Estimates from a network trained on simulations for known or invented materials (not calculations)

ML-HSE06 + SOC run on Zn0.1875Cd0.8125Se/In0.25Ga0.75P on AlAs0.0625P0.9375(001) (remark: this method failed a lab check) finished: valence band lineup (Zn₀.₁₈₇₅Cd₀.₈₁₂₅Se measured from In₀.₂₅Ga₀.₇₅P) = -0.08 eV
ML-HSE06 + SOC run on Ga₀.₅In₀.₅P/Sn₀.₀₃₁₂₅Si₀.₉₆₈₇₅ heterostructure, (001) orientation, at the in-plane lattice constant of Si₀.₅Ge₀.₅ (remark: this method failed a lab check) finished: valence band lineup (In₀.₅Ga₀.₅P measured from Si₀.₉₆₈₇₅Sn₀.₀₃₁₂₅) = -0.17 eV
ML-HSE06 + SOC run on InAs/MgS0.0625Se0.9375 on InP(110) (remark: this method failed a lab check) finished: valence band lineup (InAs measured from MgS₀.₀₆₂₅Se₀.₉₃₇₅) = 2.04 eV
ML-HSE06 + SOC run on In₀.₂₅Al₀.₄₃₇₅Ga₀.₃₁₂₅N/Ga₀.₄₃₇₅Al₀.₅₆₂₅N heterostructure, (101̄0) orientation, at the in-plane lattice constant of GaN (remark: this method failed a lab check) finished: valence band lineup (In₀.₂₅Al₀.₄₃₇₅Ga₀.₃₁₂₅N measured from Al₀.₅₆₂₅Ga₀.₄₃₇₅N) = 0.25 eV